These calculated values have been blurred a little, so none is exact.

Approximate HSE06+SOC segregation energy from the bulk for substitutional Al on Ge site 7 (3 Ti, 2 Ge and 1 Si neighbors) in plane 1 of the amorphous Ti0.50(Si,Ge)0.50/Si0.5Ge0.5 contact (wide sample 3): about -0.97 eV.
For the B-on-Si defect in atomic layer 3 (site 2, next to 4 Si atoms) of the Si/amorphous Ti0.50Si0.50 junction, sample 26, approximate r²SCAN (Ansatz, unrelaxed) gives the segregation energy from the bulk as about -1.1 eV.
The approximate r²SCAN (Ansatz, on VASP's structure) functional places the segregation energy from the bulk for phosphorus replacing silicon at site 2 (surrounded by 2 Ti and 3 Si) in atomic plane 2 of sample 14 of an amorphous Ti0.50Si0.50 contact on silicon at -0.45 eV.
Evaluating the segregation energy from the bulk for the P-on-Si defect in atomic layer 2 (site 1, next to 4 Si atoms) of the Si/amorphous Co0.50Si0.50 junction, sample 2 with approximate HSE06 (VASP, unrelaxed, k points: 2, spin: True) gives -1.17 eV.
The value we adopt for the approximate r²SCAN (Ansatz, on VASP's structure, k points: 4) segregation energy from the bulk of the B-on-Ge defect in atomic layer 2 (site 2, next to 4 Ge atoms) of the Ge/amorphous Ti0.50Ge0.50 junction, sample 1 is 0.05 eV.
Modelling Se for Ge in the film (site 17, with 5 Ti, 1 Ge and 3 Si as neighbours) at a contact of amorphous Ti0.50(Si,Ge)0.50 on Si0.5Ge0.5, wide sample 3 with approximate r²SCAN (VASP, unrelaxed), one finds that the segregation energy from the bulk is -2.24 eV.
Going by approximate r²SCAN (Ansatz, on VASP's structure), the segregation energy from the bulk for As for Si in plane 3 (site 4, with 4 Si as neighbours) at a contact of amorphous Ti0.50Si0.50 on Si, sample 14 should be about -0.93 eV.
The predicted segregation energy from the bulk for the Al-on-Si defect in atomic layer 3 (site 4, next to 4 Si atoms) of the Si/amorphous Ti0.33Si0.67 junction, sample 2, using approximate r²SCAN (VASP, relaxed), is -0.63 eV.
In this work, the segregation energy from the bulk for gallium replacing silicon at site 2 (surrounded by 3 Co and 4 Si) in atomic plane 1 of sample 1 of an amorphous Co0.50Si0.50 contact on silicon at the approximate HSE06+SOC level is -1.00 eV.
Here the segregation energy from the bulk for Ga for Si in the film (site 5, with 6 Ti and 3 Si as neighbours) at a contact of amorphous Ti0.50Si0.50 on Si, sample 2 is given by approximate HSE06 (VASP, unrelaxed, k points: 2) as -0.6 eV.
The segregation energy from the bulk for the B-on-Si defect in atomic layer 3 (site 1, next to 4 Si atoms) of the Si/amorphous Ti0.50Si0.50 junction, wide sample 1, according to approximate HSE06 (Ansatz, unrelaxed), is about -1.1 eV.
Approximate r²SCAN (VASP, relaxed) predicts the segregation energy from the bulk for sulfur incorporated on the silicon site surrounded by 3 Ti, 2 Ge and 1 Si (plane 1, site 1) in sample 6 of Si0.5Ge0.5 contacted with amorphous Ti0.50(Si,Ge)0.50 to be -3.06 eV.
Modelling the B-on-Si defect in atomic layer 4 (site 1, next to 4 Si atoms) of the Si/amorphous Ti0.50Si0.50 junction, sample 5 with approximate r²SCAN (Ansatz, on VASP's structure), one finds that the segregation energy from the bulk is about -1.13 eV.
As for the Si0.5Ge0.5/amorphous Ti0.33(Si,Ge)0.67 interface (sample 4) with B in place of Si at site 2 of layer 4 (neighboring atoms: 3 Ge and 1 Si), the segregation energy from the bulk with approximate r²SCAN (VASP, relaxed, force limit: 0.01) comes out at about 0.08 eV.
Modelling the Ga impurity occupying the Si site with 1 Ti, 1 Ge and 3 Si neighbours at the interface between Si0.5Ge0.5 and amorphous Ti0.50(Si,Ge)0.50 (plane 1, site 2, wide sample 9) with approximate r²SCAN (VASP, relaxed, datasets: semicore), one finds that the segregation energy from the bulk is -0.37 eV.
The value we adopt for the approximate r²SCAN (Ansatz, unrelaxed) segregation energy from the bulk of the B-on-Si defect in atomic layer 4 (site 1, next to 4 Si atoms) of the Si/amorphous Ti0.50Si0.50 junction, wide sample 1 is about -0.7 eV.
Evaluating the segregation energy from the bulk for the Sb-on-Ge defect in atomic layer 4 (site 4, next to 3 Ge and 1 Si atoms) of the Si0.5Ge0.5/amorphous Ti0.50(Si,Ge)0.50 junction, sample 2 with approximate r²SCAN (VASP, relaxed, spin orbit: False) gives -0.5 eV.
